Mg5Sc10Ge2C3 [P63/mmc] by ML-r²SCAN+rVV10 -> cV(298 K) 0.59 kJ/(kg K)
orthorhombic Mn7Al6GaB12 [Fdd2] by ML-r2SCAN meta-GGA -> Debye temperature TD 784 K